Estimates from a network trained on simulations for possibly hypothetical materials.

Task: estimate the ML-r²SCAN+rVV10 result for Cs2KGaAs2 (space group Ibam).
Answer: electron effective mass along [001] 0.215 m0

Task: estimate the ML-r²SCAN result for BiF3 (bismuth fluoride) (space group P6_3/mmc).
Answer: electron effective mass along [001] 1.67 m0

Task: estimate the ML-r²SCAN result for SnTlF5 (space group C2/c).
Answer: electron effective mass along [001] 0.61 m0

Q: What does ML-r²SCAN+rVV10 give for KCuPuSe3 (space group Cmcm)?
A: The electron effective mass along [001] is 8.5 m0.

Q: What does ML-r²SCAN+rVV10 give for InI2F (space group Immm)?
A: The electron effective mass along [001] is 1.06 m0.

Q: What does ML-r²SCAN give for ordered Rb0.25Na0.75Li3GeO4 (space group I4/m)?
A: The electron effective mass along [001] is 0.52 m0.

Q: What does ML-r²SCAN+rVV10 give for K2SiSe3 (space group Cmc2_1)?
A: The electron effective mass along [001] is 0.63 m0.

Task: estimate the ML-r²SCAN result for Rb2NiH4 (space group I4/mmm).
Answer: electron effective mass along [001] 1.01 m0

Task: estimate the ML-r²SCAN+rVV10 result for PaOCl4 (space group I4/m).
Answer: electron effective mass along [001] 16.4 m0

Q: What does ML-r²SCAN give for RbSO3F (space group Pnma)?
A: The electron effective mass along [001] is 0.54 m0.

Task: estimate the ML-r²SCAN+rVV10 result for Sc14Se6S15 (space group P2_1/m).
Answer: electron effective mass along [001] 0.90 m0

Q: What does ML-r²SCAN give for Ni4Ta2O9 (space group P6_3/m)?
A: The electron effective mass along [001] is 6.4 m0.

Q: What does ML-r²SCAN give for Na7O2BrCl2 (space group I4/mmm)?
A: The electron effective mass along [001] is 0.41 m0.

Task: estimate the ML-r²SCAN result for Li3Ca3ICl8 (space group Pnnm).
Answer: electron effective mass along [001] 0.76 m0

Task: estimate the ML-r²SCAN+rVV10 result for SrZn4Te5 (space group Immm).
Answer: electron effective mass along [001] 0.53 m0

Task: estimate the ML-r²SCAN+rVV10 result for Cs8TeAsP (space group Immm).
Answer: electron effective mass along [001] 0.29 m0